Values estimated by a neural network for real and hypothetical materials (not simulated directly).

- 1L-h-BN supported on Sn(101): ML-r2SCAN+rVV10 rigid work of separation 0.27 J/m^2
- 1L-MoSSe (Se side down) supported on TiN(100): ML-r2SCAN+rVV10 rigid work of separation 0.64 J/m^2